Machine-learning estimates for known or invented materials:

With ML-HSE06, we obtain for the point defect S$_\text{N}$ in Ba$_{3}$SbN (P6$_{3}$/mmc) (remark: further charges may be stable) a (1+/0) charge transition level above the VBM of 1.5 eV.

With ML-HSE06, we obtain for the point defect H$_\text{i}$ in CdO (Fm$\bar{3}$m) (remark: further charges may be stable) a (1+/0) charge transition level above the VBM of 0.9 eV.

With ML-r2SCAN+rVV10, we obtain for the hafnium diselenide monolayer/palladium ditelluride interface an unrelaxed interfacial cleavage energy of 0.3 J/m².

Calculations on Ti$_{2}$Ni$_{3}$Zn$_{2}$ (R$\bar{3}$m) with ML-r2SCAN yield an enthalpy of formation of -0.4 eV/atom.

With ML-r2SCAN+rVV10, we obtain for a two-layer NbMoTe$_{4}$ slab (remark: this method failed a lab check) a W$_{sep}$ of 0.37 J/m².

Calculations on the MnTi$_{5}$S$_{10}$ (01$\bar{1}$2) surface (P$\bar{3}$m1) with ML-r2SCAN+rVV10 yield a γ$_{surf}$ of 0.6 J/m².

With ML-r2SCAN, we obtain for the Sb_Mn–Mn_Sb double antisite in Mn$_{3}$Sb (Cmcm) (charge: 0) a defect formation energy E$_{form}$ of a closely spaced antisite pair of 1.9 eV.

Calculations on a dilute Si solute in Mo (Pm-3n) with ML-r2SCAN yield a solution energy referenced to the solute's elemental chemical potential of -0.8 eV.